These calculated values have been blurred a little, so none is exact.

The short answer is that the approximate r2SCAN lowest energy found relative to the nearest pair (charge -2, 3.58 Å apart) for a C substitutional on N adjacent to a B substitutional on Si in β-Si3N4 is about -0.23 eV.
With the approximate HSE06 functional, the metastable transition level below conduction band (+4/+3) for the H interstitial adjacent to a C substitutional on O in monoclinic Ga2O3 works out to 2.5 eV.
Result for a Zn substitutional on Ga adjacent to a Li substitutional on Ga in hexagonal GaN (remark: the host may rearrange around Li_Ga–Zn_Ga(0)), approximate r2SCAN level, binding energy (positive if they attract) (Li_Ga(0) + Zn_Ga(0) → Li_Ga–Zn_Ga(0)): -0.07 eV.
Note that the approximate HSE06 partition energy (inside AlN less inside GaN) for the As-on-N substitutional defect at the interface of AlN on (0001)-oriented GaN (2.85·10¹⁴ at./cm²) is 1.4 eV.
In the approximate HSE06 description of a Zn substitutional on In adjacent to a W substitutional on In in bixbyite In2O3, the binding energy (positive if they attract) (between neutral defects) is 3.07 eV.
Method: approximate r2SCAN; property: energy relative to the main interface site (in place of Si, in the interior of Si0.5Ge0.5); structure: an interfacial Sn_Ge or Sn_Si defect in the Si0.5Ge0.5/Si(110) heterostructure (1.19·10¹⁴ at./cm²) (remark: the alloy is an ordered stand-in); value: 0.0 eV.
In this work, the segregation energy (from the interior of Al0.25Ga0.75As) for the S-on-As substitutional defect at the interface of Al0.25Ga0.75As on (001)-oriented GaAs (1.56·10¹⁴ at./cm²) at the approximate HSE06 level is 0.0 eV.
Result for the O-on-As substitutional defect at the interface of In0.5Al0.5As on (001)-oriented In0.5Ga0.5As (1.44·10¹⁴ at./cm²), approximate r2SCAN level, segregation energy (from the interior of In0.5Al0.5As): -0.02 eV.
Going by approximate HSE06 + spin-orbit coupling, the hole barrier from the first layer into the second for AlSb/In0.1875Al0.8125Sb on GaSb(001) should be about 0.1 eV.
Method: approximate r2SCAN; property: lowest energy found relative to the nearest pair (charge 0, 3.23 Å apart); structure: Al on Ga's site next to As on N's site in wurtzite GaN (P63mc); value: -0.2 eV.
If you need the binding energy (positive if they attract) (F_O(+1) + v_La(0) → F_O–v_La(+1)) for F on O's site next to a vacancy of La in hexagonal La2O3 (P-3m1) (remark: the host may rearrange around F_O–v_La(+1); F_O–v_La can rearrange into a lower defect; the host may rearrange around v_La(0)), approximate PBE0 gives 0.3 eV.
If you need the electron barrier from the lower sheet into the upper for a vertical Sb2Te3/BiBrTe heterostructure of monolayers, approximate r²SCAN+rVV10 with HSE06 band edges gives about -0.3 eV.
Density functional theory with approximate r2SCAN puts the unrelaxed work of separation for the largely disordered PbTa/a-Al2O3 interface, interfacial oxygen 4.5 nm⁻² (remark: a learned potential made the glass) at 2.2 J/m².
For the shift of the electron barrier for P for Si in plane 3 (site 1, with 4 Si as neighbours) at a contact of amorphous Ti0.33Si0.67 on Si, sample 4, the approximate r²SCAN (VASP, relaxed, k points: 4) value is about -0.7 eV.
In approximate PBE0, the transition level above valence band (-1/-2) associated with a Zr substitutional on La adjacent to a Hf substitutional on La in hexagonal La2O3 (remark: a level of Hf_La–Zr_La(-1) may be missing) is about 5.75 eV.
Modelling a Zn substitutional on Al adjacent to a Ca substitutional on Al in w-AlN with approximate PBE0, one finds that the binding energy (positive if they attract) (Ca_Al(0) + Zn_Al(0) → Ca_Al–Zn_Al(0)) is about 0.4 eV.
We consider Te in place of As at the interface of In0.25Ga0.75As on GaAs(001) (1.56×10¹⁴ per cm²), for which the approximate HSE06 partition energy (inside In0.25Ga0.75As less inside GaAs) is -0.1 eV.
